Output of a DFT surrogate (not calculations)

With ML-r²SCAN+rVV10, we obtain for monoclinic Bi2Se9 (space group C2/c) a first-moment Debye temperature of 226 K.
Calculations on SrLa2Mg3Zn2N6 (space group P-1) with ML-r²SCAN yield a first-moment Debye temperature of 576 K.
Calculations on tetragonal RuAlSi (space group I4mm) with ML-r²SCAN yield a first-moment Debye temperature of 512 K.
Calculations on rhombohedral NaZrAgI6O18 (space group R-3) with ML-r²SCAN yield a first-moment Debye temperature of 630 K.
Calculations on rhombohedral CaIn2As2 (space group R-3m) with ML-r²SCAN yield a first-moment Debye temperature of 262 K.
With ML-r²SCAN+rVV10, we obtain for monoclinic TiGeO3 (space group P21/m) a first-moment Debye temperature of 694 K.
With ML-r²SCAN+rVV10, we obtain for trigonal Cu3Mg(OH)6F2 (space group P-3m1) a first-moment Debye temperature of 1523 K.
With ML-r²SCAN, we obtain for Cs2Ba2(CO3)3 (space group P-1) a first-moment Debye temperature of 891 K.